Machine-learning estimates, not calculations

## diamond cubic Si (No. 227), chromium–cobalt complex (Cr(i)–Co(i))
estimated HSE06 results
remark: shallow levels aren't counted
(+/0) level relative to the valence band maximum: 1.14 eV

## 2H-Se2W, silicon–cadmium complex (SiW–CdW)
estimated HSE06 results
remark: shallow levels aren't counted
(-/2-) level relative to the valence band maximum: 0.65 eV

## theta-Al2O3, niobium–boron complex (NbAl–BAl)
surrogate HSE06 results
remark: shallow levels aren't counted
(-/2-) level relative to the valence band maximum: 6.55 eV

## α-quartz SiO2 (P3221), vacancy of Si next to interstitial K
ML-HSE06 results
remark: shallow levels aren't counted
(-/2-) level relative to the valence band maximum: 4.85 eV

## tetragonal rutile O2Sn, magnesium–carbon complex (MgSn–CO)
estimated HSE06 results
remark: shallow levels aren't counted
(2+/0) level relative to the valence band maximum: 2.5 eV

## monoclinic HfO2 (No. 14), yttrium–silver complex (YHf–AgHf)
surrogate HSE06 results
remark: shallow levels aren't counted
(+/0) level relative to the valence band maximum: 0.4 eV

## cubic AlAs, silicon–hafnium complex (SiAl–HfAl)
surrogate HSE06 results
remark: shallow levels aren't counted
(2+/+) level relative to the valence band maximum: 1.6 eV

## zircon-type HfO4Si, zinc–phosphorus complex (ZnHf–PSi)
surrogate HSE06 results
remark: shallow levels aren't counted
(0/-) level relative to the valence band maximum: 0.92 eV

## 4H-SiC (P63mc), Ga on C's site next to Si on C's site
ML-HSE06 results
remark: shallow levels aren't counted
(0/-) level relative to the valence band maximum: 1.66 eV

## 2H-S2W (No. 194), lithium–lanthanum complex (LiW–LaW)
ML-HSE06 results
remark: shallow levels aren't counted
(-/2-) level relative to the valence band maximum: 0.96 eV

## zinc-blende AsGa (No. 216), carbon–beryllium complex (C(i)–Be(Ga))
ML-estimated HSE06 results
remark: shallow levels aren't counted
(0/-) level relative to the valence band maximum: 0.66 eV

## h-BN, lithium–carbon complex (LiB–CB)
surrogate HSE06 results
remark: shallow levels aren't counted
(0/-) level relative to the valence band maximum: 1.79 eV

## cubic GaSb, nickel–iodine complex (Ni(i)–I(Sb))
ML-estimated HSE06 results
remark: shallow levels aren't counted
(2+/0) level relative to the valence band maximum: 0.54 eV

## wurtzite BeO, lithium–tungsten complex (Li(i)–W(Be))
estimated HSE06 results
remark: shallow levels aren't counted
(3+/2+) level relative to the valence band maximum: 4 eV

## α-GaN, gallium–cobalt complex (Ga(i)–Co(i))
estimated HSE06 results
remark: shallow levels aren't counted
(4+/2+) level relative to the valence band maximum: 1.4 eV

## rutile GeO2 (P42/mnm), Lu on Ge's site next to Nb on Ge's site
ML-predicted HSE06 results
remark: shallow levels aren't counted
(+/0) level relative to the valence band maximum: 0.3 eV

## monoclinic ZrO2 (P21/c), Hf on Zr's site next to Re on Zr's site
ML-HSE06 results
remark: shallow levels aren't counted
(0/-) level relative to the valence band maximum: 4.75 eV

## ordered Hf0.5Zr0.5O2 (No. 7), silicon–gallium complex (SiZr–GaHf), long-range-ordered alloy
ML-estimated HSE06 results
remark: shallow levels aren't counted
(0/-) level relative to the valence band maximum: 1.13 eV

## InGaZnO4 (P2/m), Fe on Zn's site next to Fe on Zn's site, an ordered alloy
ML-estimated HSE06 results
remark: shallow levels aren't counted
(2+/+) level relative to the valence band maximum: 1.84 eV

## cubic diamond (C), nickel–magnesium complex (Ni(i)–Mg(C))
estimated HSE06 results
remark: shallow levels aren't counted
(2+/+) level relative to the valence band maximum: 0.18 eV

## cubic O3Y2, selenium–phosphorus complex (SeO–PO)
ML-HSE06 results
remark: shallow levels aren't counted
(5+/3+) level relative to the valence band maximum: 1.76 eV

## β-Ga2O3 (No. 12), nitrogen–arsenic complex (NO–AsGa)
ML-predicted HSE06 results
remark: shallow levels aren't counted
(5+/3+) level relative to the valence band maximum: 0.46 eV

## O4SiZr (No. 141), rhenium–lanthanum complex (ReZr–LaSi)
ML-estimated HSE06 results
remark: shallow levels aren't counted
(+/0) level relative to the valence band maximum: 3.18 eV

## 2H-MoS2, silicon–lutetium complex (SiMo–LuMo)
ML-estimated HSE06 results
remark: shallow levels aren't counted
(-/2-) level relative to the valence band maximum: 0.77 eV

## MgO (No. 225), hydrogen–carbon complex (H(i)–C(O))
estimated HSE06 results
remark: shallow levels aren't counted
(+/0) level relative to the valence band maximum: 2.32 eV

## rutile O2Ti (No. 136), potassium–tungsten complex (K(i)–W(Ti))
ML-predicted HSE06 results
remark: shallow levels aren't counted
(3+/2+) level relative to the valence band maximum: 2.67 eV

## fluorite CeO2, lithium–chlorine complex (Li(i)–Cl(i))
ML-predicted HSE06 results
remark: shallow levels aren't counted
(4+/2+) level relative to the valence band maximum: 0.38 eV